KZnSbTe3 (P21/m), (001) surface, from the bulk band edges
functional: ML-r2SCAN+rVV10
VBM depth below vacuum: 4.55 eV

P2Se2O9 (Cc), (100) surface
functional: ML-r2SCAN+rVV10
VBM depth below vacuum: 8.34 eV

NaB6 (Pm-3m)
functional: ML-r2SCAN
plasma frequency ωp: 4.41 eV

RuNiVGe (I-4m2)
functional: ML-r2SCAN
E_form: -0.30 eV atom⁻¹

Ac4MgH3O3 (I4mm), (110) surface
functional: ML-r2SCAN+rVV10
surface energy σ: 0.83 J/m^2

MoHg7Cd16Mg8Se32 (C2)
functional: ML-r2SCAN+rVV10
bulk modulus: 51.3 GPa

MnNiSb2 (P-3m1)
functional: ML-r2SCAN, from the Fermi surface
direction-averaged plasma frequency: 5.01 eV

Cs3As (P63cm)
functional: ML-r2SCAN
effective mass of electrons: 0.243 m_e

Tl2Y2NpS6 (C2/m)
functional: ML-r2SCAN+rVV10
effective mass of electrons: 6.4 m_e

Pb2RuIrO7 (Imma), neutral O vacancy, O-rich
functional: ML-r2SCAN
energy of formation: 0.39 eV

interface between a-Al0.8Hf0.2O0.97N0.42 and SiGe
functional: ML-r2SCAN with hybrid band edges
remark: a learned potential made the glass; this method failed a lab check
CBO (Al0.8Hf0.2O0.97N0.42 relative to SiGe): 1.71 eV

W3MoZr4N6 (C2), (201) surface
functional: ML-r2SCAN
surface energy σ: 2.46 J/m^2